Surrogate-model predictions

Formula, Functional, Remark, Result
film of TbMg(111) on CrSb(0001), estimated r2SCAN+rVV10, -, work per unit area to separate the interface into two free surfaces 2.37 J/m^2
film of LaPb3(100) on Ni3S2(10-11), estimated r2SCAN+rVV10, -, work per unit area to separate the interface into two free surfaces 1.64 J/m^2
film of MoB(001) on RbLaS2(10-14), estimated r2SCAN+rVV10, this method failed a lab check: work of separation, work per unit area to separate the interface into two free surfaces 1.08 J/m^2
LaAlO3(10−14) (rhombohedral perovskite type) with a K(110) overlayer, estimated r2SCAN+rVV10, this method failed a lab check: a work of adhesion's change between two substrates, reversible work per unit area to separate the interface into two free surfaces 0.58 J/m^2
film of TiGe2(001) on cubic GaN(110), estimated r2SCAN+rVV10, this method failed a lab check: work of separation, work per unit area to separate the interface into two free surfaces 2.22 J/m^2
film of Zr(10-10) on Ho2O2Se(0001), estimated r2SCAN+rVV10, this method failed a lab check: work of separation, work per unit area to separate the interface into two free surfaces 2.31 J/m^2
Fm-3m Cu(111) on Pm-3m ThRh3(111), estimated r2SCAN+rVV10, -, work per unit area to separate the interface into two free surfaces 3.33 J/m^2
film of Na3Sb(10-10) on Tm2O2S(0001), estimated r2SCAN+rVV10, -, work per unit area to separate the interface into two free surfaces 0.58 J/m^2